Estimates, from a fitted model

Columns: ML-estimated band gap E_g [eV]; ML-estimated mean atomic volume [Å³]
Hg0.04Eu0.96ZrS3: 1.15, 22.5
Cs2Se: 3.26, 44.1
ZrAg2F6: 4.97, 13.67
CoRb3C6N6: 5.13, 19.58
Li4.5Ga10.5Si4 (space group I-43d, No. 220): 0.74, 17.51
Zn0.1Hg0.9Te: 0.15, 33.0
Rb3Ag0.01Cu1.99Cl7: 1.96, 27.3
Yb3MnRbCs2F16: 3.91, 16.94
La1.8Nd0.2Ge2Se7: 1.62, 27.1
K2Ge(PS3)2: 2.42, 25.4
La3InGe0.1Sn0.4S7: 2.42, 24.3
MoS0.5O0.5Se: 1.47, 18.06
H2Mn0.08Si0.92CO3SF3: 3.68, 13.32
NaTb0.06Bi0.94Se2: 0.68, 26.7
Li0.06Na1.94Te: 2.54, 30.9
Cd4MgS5 (space group P3m1, No. 156): 2.82, 24.4
Fe2Sr2Sb2O: 0.30, 22.6
K0.9Na0.1LaO2: 5.25, 18.39
TlGa0.99Al0.01Te2: 0.97, 30.5
Hg4In4MgSb4Te5: 0.56, 31.9
Mg0.75Sr0.25CO3 (space group R-3c, No. 167): 6.84, 10.42
SnGdAgS4: 1.64, 22.7
MgHoB14: 1.09, 8.48
PFe2N3: 1.52, 9.71